La$_2$TaGaN [P4/mmm, #123] was studied in ML-r2SCAN meta-GGA, where its solar absorptance of an opaque sample equals 41.6 %.
Within ML-r2SCAN meta-GGA, BaLaFe8B2 [P6/mmm] is found to have a solar absorptance of an opaque sample of 42.2 %.